# Machine-learning estimates for materials that may not exist (not first-principles results)

With ML-DFT (r2SCAN), we obtain for Ca3Sb4Y2 in P4_12_12, No. 92 a ΔH_f of -1.26 eV per atom. Calculations on Al2Ga5Zn2 in P-1, No. 2 with ML-DFT (r2SCAN) yield a ΔH_f of 0.11 eV per atom. Calculations on glassy germanium-silicon-tellurium-selenium (20 at.% Ge, 13 at.% Si, 44 at.% Te and 23 at.% Se) with ML-r2SCAN+rVV10 (remark: a learned potential made the glass) yield a modulus of elasticity of 18.0 GPa. Calculations on the (100) surface of CsNbO5Si in P4bm, No. 100 (from the bulk band edges) with ML-hybrid DFT (HSE06) yield a valence band maximum below the vacuum level of 7.20 eV. With ML-hybrid DFT (HSE06), we obtain for Hg vacancy in HgTe in F-43m (remark: further charges may be stable) a trap level E_t − E_v (0/−) of 0.11 eV. Calculations on Br3F3NiPd2 in P2_1/c, No. 14 with ML-r2SCAN, quasi-harmonic to first order yield an α_V/3 at 300 K (r2SCAN) of 16.2 ×10⁻⁶ K⁻¹. Calculations on CsF2 in I4/mmm, No. 139 with ML-hybrid DFT (HSE06) yield a predicted VBM–CBM gap of 3.99 eV. Calculations on glassy germanium-antimony-tellurium (10 at.% Ge, 38 at.% Sb and 52 at.% Te) with an ML model of a learned potential yield a ρ of 5.92 g/cm^3.